Rough figures, taken from calculations and perturbed at random

Crystal & Symmetry & Case & Theory & Remark & Result \\
\hline
monoclinic ZrO2 & - & N on O's site next to Nb on Zr's site & approximate HSE06 & - & binding energy of the complex formed via N_O(-1) + Nb_Zr(+1) → N_O–Nb_Zr(0) 0.4 eV \\
SiC & F-43m & N_Si with a neighbouring V_Si with charge +1, 3C, unpaired electrons: 2 & approximate HSE06 & In r2SCAN a form with the empty site further from the guest, or the host further rearranged, lies up to 0.4 eV below the lowest compact form; In r2SCAN the search met a form with two or more host atoms on other elements' sites, 6.0 eV under the path's top; The r2SCAN search in 128 sites also met a path whose top is at only about 4.5 eV & migration barrier (in all three dimensions) 5.77 eV \\
polar orthorhombic HfO2 & - & O_i-O_i pair & approximate HSE06 & O_i–O_i(-4) may not be converged & transition level above valence band (-2/-4) 2.87 eV \\
wurtzite GaN & - & S_N-N_i complex & approximate HSE06 & - & binding energy (positive if they attract) (Fermi level at mid-gap) -0.34 eV \\
α-Al2O3 & - & one La atom in place of a host Al atom next to a single Al vacancy & approximate HSE06 & La_Al–v_Al(0) can rearrange into a lower defect; the host may rearrange around La_Al–v_Al(0); La_Al–v_Al can rearrange into a lower defect & depth of the 0/-1 level below the CBM 5.84 eV \\
HfZrO4 & Pc & N on O's site next to Ta on Hf's site, an ordered alloy & approximate HSE06 & - & complex binding energy for total charge -2 0.37 eV \\
α-quartz SiO2 & - & C on Si's site next to interstitial F & approximate HSE06 & C_Si–F_i(0) can rearrange into a lower defect; C_Si–F_i can rearrange into a lower defect; F_i can rearrange into a lower defect & neutral binding energy 0.98 eV \\